Approximate values from a learned model for materials that may not exist (not first-principles results)

CaSb9Cd2 in P4/mbm, no. 127 by ML-r2SCAN → interband ε2 (5 eV) 4.44
HfZr5In2 in Pbam, no. 55 by ML-r2SCAN → interband ε2 (5 eV) 7.21
MgFe8H4 in Cmce, no. 64 by ML-r2SCAN → interband ε2 (5 eV) 5.61
Ti8AlB18 in P6/mmm, no. 191 by ML-r2SCAN → interband ε2 (5 eV) 9.2
Sr9Ga12Co7Si16Pt13 in Immm, no. 71 by ML-r2SCAN → interband ε2 (5 eV) 8.01
CuAu3Si2 in Pmc2_1, no. 26 by ML-r2SCAN → interband ε2 (5 eV) 6.49
Li3CuNi2Pt3 in Ama2 by ML-r2SCAN → interband ε2 (5 eV) 5.22
Sc2TaPdMg2 in P-6m2, no. 187 by ML-r2SCAN → interband ε2 (5 eV) 6.16
Ag5Au5Zn2 in C2/m, no. 12 by ML-r2SCAN → interband ε2 (5 eV) 4.23
Ag2Pd4Al in Cmmm by ML-r2SCAN → interband ε2 (5 eV) 4.52
Ca3RhIr3 in C2/m, no. 12 by ML-r2SCAN → interband ε2 (5 eV) 6.37
Ba2Zn4In3Ga in P-4m2, no. 115 by ML-r2SCAN → interband ε2 (5 eV) 4.45
PrMg3Co3As15Ir4 in Im-3, no. 204 by ML-r2SCAN → interband ε2 (5 eV) 12.1
ScMgZn2Ga2 in P-3m1, no. 164 by ML-r2SCAN → interband ε2 (5 eV) 7.06
Sr2Pt4Al5 in Fmmm, no. 69 by ML-r2SCAN → interband ε2 (5 eV) 5.82
Y2PdRuAl in Immm, no. 71 by ML-r2SCAN → interband ε2 (5 eV) 6.42
Sc3MgCd4 in P4/mmm by ML-r2SCAN → interband ε2 (5 eV) 6.66
Sc6PtP2S3 in C2/m, no. 12 by ML-r2SCAN → interband ε2 (5 eV) 7.62
Ba3Zn4As4 in C2/m by ML-r2SCAN → interband ε2 (5 eV) 8.22
Sr3Ga2CoSb4P in C2/m by ML-r2SCAN+rVV10 → interband ε2 (5 eV) 8.28
LaAuSc2 in Cmmm, no. 65 by ML-r2SCAN → interband ε2 (5 eV) 6.08
CaCu4ZnGa2 in R-3m, no. 166 by ML-r2SCAN → interband ε2 (5 eV) 5.51
LaRh6P3Sb in P-6m2, no. 187 by ML-r2SCAN → interband ε2 (5 eV) 9.5
Ba2ZnPd4Si3 in R3m by ML-r2SCAN → interband ε2 (5 eV) 5.72
Cu2ZnP2 in C2/m, no. 12 by ML-r2SCAN → interband ε2 (5 eV) 10.0
PdAg2Al6 in Immm by ML-r2SCAN → interband ε2 (5 eV) 4.32
LaPdSn5 in P4/mmm by ML-r2SCAN → interband ε2 (5 eV) 6.12
Cs2Co3Rh2B4 in Fmmm, no. 69 by ML-r2SCAN → interband ε2 (5 eV) 5.13
Mn3Ga2Ge3 in Cmcm, no. 63 by ML-r2SCAN → interband ε2 (5 eV) 10.7
CaPd4Ag8 in I4/mmm, no. 139 by ML-r2SCAN → interband ε2 (5 eV) 3.97
HfZnAl6 in P4/mmm by ML-r2SCAN → interband ε2 (5 eV) 6.32
Zr3NiIr2In2Al in Amm2, no. 38 by ML-r2SCAN → interband ε2 (5 eV) 11.0